Surrogate-model predictions for possibly hypothetical materials (not simulated directly):

| crystal | symmetry | method | remark | result |
|---|---|---|---|---|
| BiCoS | P213 | ML-r²SCAN+rVV10 | - | bulk modulus B 115 GPa |
| amorphous ZnO-SiO2-SnO2 (molar ratio 53:38:9) | - | ML-r²SCAN+rVV10 | a learned potential made the glass | Young's modulus (Y) 84 GPa |
| amorphous AlO0.46N0.69 | - | ML-r²SCAN+rVV10 | a learned potential made the glass | E_form -2.04 eV atom⁻¹ |
| cubic Mg2Ge (110) grown on orthorhombic LiC (112), fit 2 | - | ML-r²SCAN+rVV10 | this method failed a lab check | work per unit area to separate the interface into two free surfaces 0.81 J m⁻² |
| potassium peroxide (K2O2) | P-62m | ML-GW (G0W0 from r²SCAN) | - | predicted VBM–CBM gap 5.59 eV |
| R-3m Bi2Se3(0001) on Fd-3m Ge(110), fit 2 | - | ML-r²SCAN+rVV10 with HSE06 band edges | - | valence band offset Ev(film) − Ev(substrate) -0.83 eV |
| Al0.0625Ga0.9375As/Zn0.75Mg0.25Se on CdS0.125Se0.875(110) | - | ML-HSE06+SOC | this method failed a lab check | conduction band offset Ec(second layer) − Ec(first layer) 0.50 eV |
| TaC on CdTe(001) | - | ML-r2SCAN | - | interface energy 1.35 J m⁻² |